Estimates for ideal, clean interfaces

[ML-predicted r2SCAN+rVV10] Ce(111) on Ti-ended Ti2GaC(0001) (211 MAX structure) (remark: this method has passed no lab check, and failed one on pairs that react): work of separation = 3 J/m²